# Neural-network predictions (not simulated directly)

Calculations on a-Al0.88Ti0.12Ox with ML-r2SCAN meta-GGA (remark: a learned potential made the glass) yield a formation energy E_f of -3.11 eV atom⁻¹.
With ML-r2SCAN meta-GGA, we obtain for a-Si0.4Al0.32Y0.28O1.7 (remark: a learned potential made the glass) a formation energy E_f of -3.24 eV atom⁻¹.
With ML-r²SCAN+D3, we obtain for a-Si0.36Se0.28S0.16Sb0.13Ga0.07 (remark: a learned potential made the glass) a formation energy E_f of -0.25 eV atom⁻¹.
With ML-r²SCAN+D3, we obtain for a-As0.49S0.33Sb0.18 (remark: a learned potential made the glass) a formation energy E_f of 0.01 eV atom⁻¹.
With ML-r2SCAN meta-GGA, we obtain for a-Mg0.43Al0.38Si0.19O1.38 (remark: a learned potential made the glass) a formation energy E_f of -2.99 eV atom⁻¹.
With ML-r²SCAN+D3, we obtain for a-Te0.49As0.23Si0.19Sb0.09 (remark: a learned potential made the glass) a formation energy E_f of 0.05 eV atom⁻¹.
With ML-r2SCAN meta-GGA, we obtain for amorphous silicon tantalum strontium oxynitride (Si0.64Ta0.31Sr0.05O1.479N0.417) (remark: a learned potential made the glass) a formation energy E_f of -2.45 eV atom⁻¹.
Calculations on amorphous Ge36Sb12S52 with ML-r²SCAN+D3 (remark: a learned potential made the glass) yield a formation energy E_f of -0.17 eV atom⁻¹.
With ML-r2SCAN meta-GGA, we obtain for amorphous aluminum silicon oxynitride (Al0.57Si0.43O1.005N0.473) (remark: a learned potential made the glass) a formation energy E_f of -2.36 eV atom⁻¹.
With ML-r²SCAN+D3, we obtain for a-Se0.7Sb0.12Ga0.09Ge0.09 (remark: a learned potential made the glass) a formation energy E_f of -0.22 eV atom⁻¹.
Calculations on a-S0.46As0.27Se0.23Si0.04 with ML-r²SCAN+D3 (remark: a learned potential made the glass) yield a formation energy E_f of -0.08 eV atom⁻¹.
Calculations on a-Se0.65Te0.24Si0.11 with ML-r²SCAN+D3 (remark: a learned potential made the glass) yield a formation energy E_f of -0.09 eV atom⁻¹.
Calculations on a-Se0.54S0.31Sb0.09Ge0.06 with ML-r²SCAN+D3 (remark: a learned potential made the glass) yield a formation energy E_f of 0.00 eV atom⁻¹.
Calculations on amorphous Ga16Ge8Sb10Se66 with ML-r²SCAN+D3 (remark: a learned potential made the glass) yield a formation energy E_f of -0.32 eV atom⁻¹.
Calculations on a-Te0.83Ti0.11La0.06Ox with ML-r2SCAN meta-GGA (remark: a learned potential made the glass) yield a formation energy E_f of -1.69 eV atom⁻¹.
With ML-r²SCAN+D3, we obtain for a-S0.4Ge0.19Ga0.15Mo0.14Te0.12 (remark: a learned potential made the glass) a formation energy E_f of -0.53 eV atom⁻¹.